compound & symmetry & functional & remark & result \\
\hline
C₉H₁₀ClNO₃S & P-1 & ML-r2SCAN+rVV10 & - & formation energy from the elements -0.27 eV atom⁻¹ \\
inverse trirutile WV₂O₆ & - & ML-r2SCAN+U & - & compression modulus 229 GPa \\
non-crystalline aluminum-gallium-tellurium-selenium (26 at.% Al, 8 at.% Ga, 32 at.% Te and 34 at.% Se) & - & ML-r2SCAN+D3 & a learned potential made the glass & energy of formation (E_form) -0.50 eV atom⁻¹ \\
Al₂Nb₂Mg₄SiO₁₄ & I4/mcm & ML-r2SCAN & - & shear modulus 98 GPa \\